| compound | space group | case | theory | remark | result |
|---|---|---|---|---|---|
| Im-3m K(110) on R-3m Bi(0001) | - | - | ML-r2SCAN+rVV10 | this method failed a lab check | work of separation 0.62 J/m² |
| sodium calcium indium antimonide Na<sub>3</sub>Ca<sub>3</sub>InSb<sub>4</sub> | P6<sub>3</sub>mc | - | ML-r2SCAN+rVV10 | - | bulk modulus 31.3 GPa |
| 3C-SiC(100) with a Ti<sub>3</sub>Ga overlayer | - | - | ML-r2SCAN with HSE06 band edges | this method failed a lab check | electron barrier 0.17 eV |
| BeTe(001) with a PtSn overlayer | - | - | ML-r2SCAN | - | interface energy 0.90 J/m² |
| KSiF5 | Imm2 | - | ML-HSE06 | - | electronic permittivity 1.86 |
| Li<sub>8</sub>Cd<sub>5</sub>Cu<sub>2</sub>Ge<sub>5</sub>S<sub>20</sub> | Cmce | - | ML-DD-r2SCANH with spin-orbit coupling | - | estimated band gap 3.20 eV |
| Cs2LiGdCl6 | R-3c | - | ML-r2SCAN+rVV10 | - | hole mass 3.15 m_e |
| molybdenum manganese boride Mo<sub>5</sub>Mn<sub>3</sub>B | P6<sub>3</sub>/mcm | (11-22) slab | ML-r2SCAN | - | work function 4.28 eV |
| V-Mn-Ru compound V<sub>3</sub>MnRu<sub>4</sub> | Pmmm | (1 1 0) slab | ML-r2SCAN | - | surface energy 2.67 J/m2 |
| La<sub>26</sub>VBS<sub>40</sub>O<sub>3</sub> | P2<sub>1</sub> | - | ML-r2SCAN | - | hole mass 5.4 m_e |
| GaAs(110) with a Hf<sub>5</sub>Si<sub>3</sub> overlayer | - | - | ML-r2SCAN | - | interface energy 0.58 J/m² |
| yttrium beryllium silicide YBeSi | P6<sub>3</sub>/mmc | - | ML-r2SCAN | - | energy of formation -0.70 eV/atom |